# Values estimated by a neural network for known or invented materials

amorphous Te57Bi19Al14S10 oxide
functional: ML-DFT-r2SCAN
remark: a learned potential made the glass
zero-frequency dielectric constant: 18

amorphous 66TiO2·34SiO2
functional: ML-DFT-r2SCAN
remark: a learned potential made the glass
zero-frequency dielectric constant: 14

amorphous Ti49Al43Nb8 oxide
functional: ML-DFT-r2SCAN
remark: a learned potential made the glass
zero-frequency dielectric constant: 19

a-Ga19Sb41Te40
functional: ML-DFT-r2SCAN
remark: a learned potential made the glass
zero-frequency dielectric constant: 32

amorphous Sc92Hf8 oxide
functional: ML-DFT-r2SCAN
remark: a learned potential made the glass
zero-frequency dielectric constant: 21

amorphous 37Ta2O5-36Nb2O5-27Bi2O3 (mol%)
functional: ML-DFT-r2SCAN
remark: a learned potential made the glass
zero-frequency dielectric constant: 24

a-Si0.82B0.18O0.258N1.101
functional: ML-DFT-r2SCAN
remark: a learned potential made the glass
zero-frequency dielectric constant: 7.4

amorphous 51SiO2-41ZnO-8SrO (mol%)
functional: ML-DFT-r2SCAN
remark: a learned potential made the glass
zero-frequency dielectric constant: 8

amorphous La49Si30Al21 oxide
functional: ML-DFT-r2SCAN
remark: a learned potential made the glass
zero-frequency dielectric constant: 15

a-Hf54Zn38O8 (2.878 g/cm3)
functional: ML-DFT-r2SCAN
remark: a learned potential made the glass
zero-frequency dielectric constant: 17

amorphous Ge27Sb18S55
functional: ML-DFT-r2SCAN
remark: a learned potential made the glass
zero-frequency dielectric constant: 15

a-Ge40As17Te43
functional: ML-DFT-r2SCAN
remark: a learned potential made the glass
zero-frequency dielectric constant: 26

amorphous Bi66Pb23Si11 oxide
functional: ML-DFT-r2SCAN
remark: a learned potential made the glass
zero-frequency dielectric constant: 22

a-Ga25Ge12Sb16S47
functional: ML-DFT-r2SCAN
remark: a learned potential made the glass
zero-frequency dielectric constant: 17

a-W11Si76O13 (2.220 g/cm3)
functional: ML-DFT-r2SCAN
remark: a learned potential made the glass
zero-frequency dielectric constant: 16

a-Ga17Sb22Se38S23
functional: ML-DFT-r2SCAN
remark: a learned potential made the glass
zero-frequency dielectric constant: 20